Surrogate-model predictions

Formula; Space group; System; Functional; Result
monoclinic HfO2; P21/c; Ba on Hf's site next to La on Hf's site; ML-HSE06 hybrid DFT; association energy (isolated defects minus complex) for Ba(Hf)²⁻ + La(Hf)⁻ → (Ba(Hf)–La(Hf))³⁻ -0.08 eV
diamond cubic elemental silicon; -; chromium-bismuth pair (Crᵢ–Bi(Si)); ML-estimated HSE06 hybrid DFT; association energy (isolated defects minus complex) for Bi(Si)⁰ + Crᵢ⁺ → (Bi(Si)–Crᵢ)⁺ 0.26 eV
α-quartz silicon dioxide; -; germanium-beryllium pair (GeSi–BeSi); estimated HSE06 hybrid DFT; association energy (isolated defects minus complex) for Be(Si)⁻ + Ge(Si)⁰ → (Be(Si)–Ge(Si))⁻ 0.15 eV
wurtzite aluminium nitride; P6₃mc; oxygen-iron pair (ON–FeAl); ML-HSE06 hybrid DFT; association energy (isolated defects minus complex) for Fe(Al)⁻ + O(N)⁺ → (Fe(Al)–O(N))⁰ 1.2 eV
2H-molybdenum(IV) sulfide; -; silicon-hafnium pair (SiMo–HfMo); ML-estimated HSE06 hybrid DFT; association energy (isolated defects minus complex) for neutral defects 0.37 eV
wurtzite GaN; P63mc; Ag on Ga's site next to O on N's site; surrogate HSE06 hybrid DFT; association energy (isolated defects minus complex) for Ag(Ga)⁻ + O(N)⁺ → (Ag(Ga)–O(N))⁰ 1.18 eV
monoclinic gallia; -; phosphorus-iron pair (PO–FeGa); ML-HSE06 hybrid DFT; association energy (isolated defects minus complex) for neutral defects 0.36 eV
HfZrO₄ (hafnium zirconate); Pc; potassium-gallium pair (KHf–GaHf), alloy in an ordered configuration; estimated HSE06 hybrid DFT; association energy (isolated defects minus complex) for neutral defects 1.68 eV